Compound  Method  Remark  εs
a-Ti-Nb-O-N (cation ratio Ti:Nb = 78:22, N/(N+O) = 0.4)  ML-r²SCAN  a learned potential made the glass  35.7